Surrogate-model predictions

surrogate HSE run on monoclinic HfO2 (space group P21/c), K on Hf's site next to Mo on Hf's site (remark: shallow levels aren't counted) finished: (1+/2+) double donor level above the valence band = 0.6 eV